Estimated by a model fitted to DFT

ML-predicted HSE run on Ge, Ga-Ti pair (GaGe–TiGe) finished: binding energy Eb (neutral defects, positive means attraction) = -0.02 eV
ML-predicted HSE run on antiferrodistortive SrTiO3, Re-K pair (Re_Ti–K_i) finished: binding energy Eb ((Re_Ti–K_i)^4+ formed from Re_Ti^3+ + K_i^+, positive means attraction) = -0.07 eV
ML-predicted HSE run on alpha-quartz SiO2, F-K pair (F_O–K_i) (remark: shallow levels aren't counted) finished: (0/2-) charge transition level above the VBM = 7.47 eV
ML-predicted HSE run on CuAu-I ordered In0.5Ga0.5As, Al-Ba pair (AlGa–BaGa), alloy in an ordered configuration finished: binding energy Eb (neutral defects, positive means attraction) = 0.15 eV